Output of a DFT surrogate for known or invented materials

ML-r2SCAN gives glassy In₂O₃-SnO₂-Al₂O₃ (molar ratio 42.1:49.6:8.3) (remark: a learned potential made the glass) a static dielectric constant of 15.0.